trigonal AlGeO$_{3}$ in P$\bar{3}$1m was studied in ML-DFT-r2SCAN, where its hole polaron mass equals 1.6 m_e.
Lu3NbO7 in C2221 was studied in ML-DFT-r2SCAN, where its hole polaron mass equals 5 m_e.
Within ML-DFT-r2SCAN, AgLuS2 in R-3m is found to have a hole polaron mass of 0.7 m_e.
Within ML-DFT-r2SCAN, InPO4 in P21/m is found to have a hole polaron mass of 6 m_e.
Within ML-r2SCAN+rVV10 and r2SCAN, monoclinic InAsSe$_{3}$ in P2/m is found to have a hole polaron mass of 0.7 m_e.
Within ML-r2SCAN+rVV10 and r2SCAN, tetragonal Li$_{2}$ThS$_{6}$ in P4$_{2}$/nmc is found to have a hole polaron mass of 1.5 m_e.
orthorhombic Mg$_{2}$CdAs$_{2}$ in Cmc2$_{1}$ was studied in ML-r2SCAN+rVV10 and r2SCAN, where its hole polaron mass equals 0.4 m_e.
Within ML-DFT-r2SCAN, triclinic C$_{8}$H$_{24}$N$_{4}$P$_{4}$ in P$\bar{1}$ is found to have a hole polaron mass of 6 m_e.
Within ML-DFT-r2SCAN, cubic ordered ZnSe$_{0.875}$Te$_{0.125}$ in F$\bar{4}$3m is found to have a hole polaron mass of 0.8 m_e.
Sr5Mg2Be3Te5S5 in R3m was studied in ML-r2SCAN+rVV10 and r2SCAN, where its hole polaron mass equals 1.1 m_e.
Cd2BiSbO6 in R3 was studied in ML-DFT-r2SCAN, where its hole polaron mass equals 4 m_e.
SrAc2Ta2N6 in I4/mmm was studied in ML-DFT-r2SCAN, where its hole polaron mass equals 1.3 m_e.
monoclinic BiSbTe$_{3}$ in P2/m was studied in ML-r2SCAN+rVV10 and r2SCAN, where its hole polaron mass equals 0.14 m_e.
Within ML-DFT-r2SCAN, Al2TcO5 in Cmcm is found to have a hole polaron mass of 5 m_e.
AlZn4Cu2AgO7 in C2/m was studied in ML-DFT-r2SCAN, where its hole polaron mass equals 4 m_e.
cubic Ba$_{2}$YAsO$_{6}$ in Fm$\bar{3}$m was studied in ML-DFT-r2SCAN, where its hole polaron mass equals 7 m_e.
CsPrCdTe3 in Cmcm was studied in ML-r2SCAN+rVV10 and r2SCAN, where its hole polaron mass equals 0.7 m_e.
Within ML-r2SCAN+rVV10 and r2SCAN, monoclinic Na$_{3}$BSe$_{3}$ in P2$_{1}$/m is found to have a hole polaron mass of 2.6 m_e.
Within ML-r2SCAN+rVV10 and r2SCAN, tetragonal ordered Mg$_{0.25}$Cd$_{0.75}$Se in I$\bar{4}$2m is found to have a hole polaron mass of 0.9 m_e.
Within ML-r2SCAN+rVV10 and r2SCAN, tetragonal Sr$_{2}$ThS$_{6}$ in I4/mmm is found to have a hole polaron mass of 1.8 m_e.
monoclinic Cu$_{2}$CdSnSeS$_{3}$ in P2$_{1}$ was studied in ML-DFT-r2SCAN, where its hole polaron mass equals 0.6 m_e.
Within ML-r2SCAN+rVV10 and r2SCAN, AgGa3P2Te2 in P-4m2 is found to have a hole polaron mass of 0.5 m_e.
triclinic YBiSe$_{3}$ in P$\bar{1}$ was studied in ML-r2SCAN+rVV10 and r2SCAN, where its hole polaron mass equals 1.0 m_e.
cubic In$_{7}$AlPtO$_{8}$ in F$\bar{4}$3m was studied in ML-DFT-r2SCAN, where its hole polaron mass equals 10 m_e.